# Estimates from a network trained on simulations for possibly hypothetical materials (not simulated directly)

Calculations on In2NbO5 (P21/c) with ML-r2SCAN yield a high-frequency dielectric constant of 5.69.
With ML-r²SCAN+U and HSE06, we obtain for TbFeO3 (Pnma) a high-frequency dielectric constant of 4.98.
Calculations on orthorhombic Al1 Ga1 Mg1 O6 Sn1 (Pna2_1) with ML-HSE06 yield a high-frequency dielectric constant of 3.33.
With ML-r2SCAN, we obtain for orthorhombic Ba4 K1 O12 P3 (Pnnm) a high-frequency dielectric constant of 2.86.